A fitted model's guesses for known or invented materials (not calculations).

ML-DFT-r2SCAN predicts that CoZn3 [P-6m2] has a predicted E_g of 0.00 eV.
ML-r²SCAN+rVV10 predicts that RbPa3O8 [R-3m] has a predicted E_g of 3.00 eV.
ML-DFT-r2SCAN predicts that Ca2Rh4ZnAs3 [P-4m2] has a predicted E_g of 0.00 eV.
ML-r²SCAN+rVV10 predicts that In3O2F5 [P2/c] has a predicted E_g of 2.35 eV.
ML-r²SCAN+rVV10 predicts that BiMgYSe4 [P2/m] has a predicted E_g of 1.47 eV.
ML-r²SCAN+rVV10 gives Cs3MgGe2Br9 [P-3m1] a predicted E_g of 2.09 eV.
ML-r²SCAN+rVV10 gives Ba3Lu3MgNi3TeAs6 [Cm] a predicted E_g of 0.00 eV.
ML-DFT-r2SCAN predicts that LiSrRu2O8 [C2/m] has a predicted E_g of 0.00 eV.
ML-DFT-r2SCAN predicts that Ti3Ga6Ni3Ge2Au [I4mm] has a predicted E_g of 0.00 eV.
ML-r²SCANh gives Ac24TlIn7O48 [Cm] a predicted E_g of 3.22 eV.
ML-DFT-PBEsol predicts that ErMg2Al3Co3Si7 [C2/m] (remark: 4f levels left out) has a predicted E_g of 0.00 eV.
ML-r²SCAN+rVV10 gives Si2GaO4N [P63/m] a predicted E_g of 4.62 eV.
ML-DFT-r2SCAN predicts that NaPt5Pd4 [Pmmm] has a predicted E_g of 0.00 eV.
ML-DFT-r2SCAN predicts that Ta2WO6 [P42/mnm] has a predicted E_g of 0.00 eV.
ML-r²SCAN+U gives Gd4W2TeO15 [P1] a predicted E_g of 3.37 eV.
ML-r²SCAN+rVV10 predicts that Na12Cu10H6Pt5 [P4/mmm] has a predicted E_g of 0.00 eV.
ML-DFT-r2SCAN gives Sc6VGe [C2/m] a predicted E_g of 0.00 eV.
ML-DFT-r2SCAN gives TiRu7O16 [Immm] a predicted E_g of 0.00 eV.
ML-DFT-r2SCAN predicts that ScTcMnGe [F-43m] has a predicted E_g of 0.00 eV.
ML-r²SCAN+rVV10 predicts that CaAl12Sb6Te5S5 [P-1] has a predicted E_g of 1.62 eV.
ML-DFT-r2SCAN predicts that Sr4Ca3ZrMo2O15 [C2/m] has a predicted E_g of 2.41 eV.
ML-DFT-r2SCAN predicts that LaCrRhO6 [P42nm] has a predicted E_g of 0.00 eV.
ML-r²SCAN+rVV10 gives (F3O)I [R3m] a predicted E_g of 4.17 eV.
ML-r²SCAN+U gives Ni3TiO5 [C2/m] a predicted E_g of 2.32 eV.